Surrogate-model predictions

- wurtzite AlN (P63mc), Si at a site normally held by N with the Zr-on-Al substitution as its nearest neighbour: estimated HSE06 defect-pair binding energy for Si_N(+3) + Zr_Al(+1) → Si_N–Zr_Al(+4) -0.57 eV
- rhombohedral LiTaO3, S atom at an interstitial site [-2]: ML-estimated HSE06 migration barrier 1.19 eV